Predictions of a model fitted to DFT for materials that may not exist (not calculations)

According to ML-r2SCAN, ScZrZn2 in P4/mmm has a plasma frequency of 3.36 eV.
According to ML-HSE06, a (010)-oriented surface of SmSr3O4F in Pnma, no. 62 (from the bulk band edges) (remark: 4f levels left out) has an ionization energy of 4.38 eV.
According to ML-r2SCAN, ZnCoNi6 in Pmmm, no. 47 has a predicted band gap of 0.00 eV.
According to ML-r2SCAN, Mn2TaGe2 in P4/mbm, no. 127 has a formation energy of -0.11 eV per atom.
At the ML-r2SCAN level, a (100)-oriented surface of LiLaCu2BPd5 in P4mm, no. 99 shows a work function of 3.82 eV.
According to ML-r2SCAN, HoLiS2 in R-3m, no. 166 (remark: without LO-TO splitting) has a highest zone-center phonon of 313 cm⁻¹.
At the ML-r2SCAN level, largely disordered CaZr/HfO2 (remark: a learned potential made the glass; this method failed a lab check) shows an effective work function of 3.32 eV.
According to ML-HSE06 + SOC, a Si0.4375Ge0.5Sn0.0625/Si heterostructure (substrate: Si0.75Ge0.25(001)) (remark: this method failed a lab check) has an electron barrier from the first layer into the second of -0.32 eV.
According to ML-r2SCAN, a HfMo2 contact on InAs (001) has an interface energy of 0.34 J/m².
At the ML-r2SCAN level, Au3Rh2Ba2P4 in Fmmm, no. 69 shows a bulk modulus of 89 GPa.
At the ML-r2SCAN level, a neutral Hg vacancy in Hg2Mo2O7 in P-1 (Hg-rich) shows a formation energy of 2.36 eV.
According to ML-r2SCAN, a (10-14)-oriented surface of CaSiB2O6 in R-3, no. 148 has a surface energy of 0.78 J/m².
According to ML-r2SCAN with hybrid band edges, the 4H-SiC/La0.8Hf0.2O1.6 interface (remark: a learned potential made the glass; this method failed a lab check) has an electron barrier of 0.29 eV.
According to ML-r2SCAN, Ni3Cu3In2Pu3P2O22 in P-1, no. 2 has a predicted band gap of 0.44 eV.
At the ML-r2SCAN level, Nb3Sc9Te3As7P2 in R3m, no. 160 (remark: without LO-TO splitting) shows a highest zone-center phonon of 348 cm⁻¹.
At the ML-r2SCAN level, a dilute P impurity in Ir in Fm-3m, no. 225 shows a heat of solution from its element of 1.24 eV.